Estimates for ideal, clean interfaces

Crystal	Functional	Remark	Ideal work of separation [J/m²]
Ru7B3(0001)/RbN3(100)	estimated r²SCAN+rVV10	this method failed a lab check: work of separation	1.21
TiSb2(110)/hexagonal MoS2(0001)	estimated r²SCAN+rVV10	this method failed a lab check: work of separation	0.45